# Approximate values from a learned model (not simulated directly)

triclinic MgNi<sub>9</sub>O<sub>10</sub> [P-1], oxygen-site nitrogen (N<sub>O</sub>) by ML-DD-RSH-CAM (remark: further charges may be stable) -> acceptor level (0/-) above E<sub>v</sub> 2.05 eV